Values estimated by a neural network for possibly hypothetical materials (not calculations)

With ML-HSE06 + spin-orbit coupling, we obtain for the GaAs1−xPx (x = 0.5)/AlAs heterojunction on GaP(001) (remark: this method failed a lab check) a hole barrier from the first layer into the second of 0.29 eV.

With ML-DD-RSH-CAM, we obtain for Sn on the Au site in Au4Sn3O12 (P1) (remark: further charges may be stable) a transition level above valence band (+1/0) of 2.86 eV.

Calculations on La vacancy in RaLa2ZnS5 (I4/mcm) with ML-DD-RSH-CAM (remark: further charges may be stable) yield a transition level above valence band (0/-1) of 0.86 eV.

Calculations on the (10-12) surface of CoB4 (P-3m1) with ML-RPBE yield an adsorption energy of H by RPBE of -0.57 eV.